Machine-learning estimates, not calculations

{"formula": "Cd(0001) [P6_3/mmc] grown on PtSn(10-11) [P6_3/mmc]", "xc": "surrogate r2SCAN+rVV10", "separation work [J/m2]": 2}
{"formula": "LaRu2(110) [Fd-3m] grown on RuO2(101) [P4_2/mnm]", "xc": "surrogate r2SCAN+rVV10", "separation work [J/m2]": 3.36}
{"formula": "Pm-3m MgPd(110) on Pmn21 WTe2(001)", "xc": "surrogate r2SCAN+rVV10", "separation work [J/m2]": 0.94}
{"formula": "InTe(100) [Fm-3m] grown on PrPt2(100) [Fd-3m]", "xc": "surrogate r2SCAN+rVV10", "separation work [J/m2]": 1.83}
{"formula": "Bi(0001) [R-3m] grown on Nb3B4(001) [Immm]", "xc": "surrogate r2SCAN+rVV10", "separation work [J/m2]": 1.58}
{"formula": "Zr(0001) [P6_3/mmc] grown on MoO2(010) [P2_1/c]", "xc": "surrogate r2SCAN+rVV10", "separation work [J/m2]": 4.01}
{"formula": "Hf3AlN(001) [Cmcm] grown on Co2Al9(001) [P2_1/c]", "xc": "surrogate r2SCAN+rVV10", "separation work [J/m2]": 3.25}
{"formula": "Pm(0001) [P6_3/mmc] grown on ScSi(001) [Cmcm]", "xc": "surrogate r2SCAN+rVV10", "separation work [J/m2]": 2.21}
{"formula": "P6/mmm LaGa2(0001) on Fm-3m Al(100)", "xc": "surrogate r2SCAN+rVV10", "separation work [J/m2]": 2.15}
{"formula": "Ir(110) [Fm-3m] grown on CoF2(110) [P4_2/mnm]", "xc": "surrogate r2SCAN+rVV10", "remark": "this method failed a lab check: work of separation", "separation work [J/m2]": 1.12}
{"formula": "Rh(111) [Fm-3m] grown on SrWO4(001) [I4_1/a]", "xc": "surrogate r2SCAN+rVV10", "remark": "this method failed a lab check: work of separation", "separation work [J/m2]": 0.87}
{"formula": "P42/nmc Nb4O5(100) on Cmc21 ZrGeTe4(010)", "xc": "surrogate r2SCAN+rVV10", "remark": "this method failed a lab check: work of separation", "separation work [J/m2]": 1.62}
{"formula": "ScSi(010) [Cmcm] grown on Cu3NbSe4(110) [P-43m]", "xc": "surrogate r2SCAN+rVV10", "remark": "this method failed a lab check: work of separation", "separation work [J/m2]": 1.26}
{"formula": "Mg(10-11) [P6_3/mmc] grown on TaN(100) [Fm-3m]", "xc": "surrogate r2SCAN+rVV10", "separation work [J/m2]": 1.78}
{"formula": "ErSb(100) [Fm-3m] grown on ThSe(100) [Fm-3m]", "xc": "surrogate r2SCAN+rVV10", "separation work [J/m2]": 1.39}
{"formula": "Mn2Au(001) [I4/mmm] grown on Ag2BaGeS4(100) [I-42m]", "xc": "surrogate r2SCAN+rVV10", "remark": "this method failed a lab check: work of separation", "separation work [J/m2]": 1.8}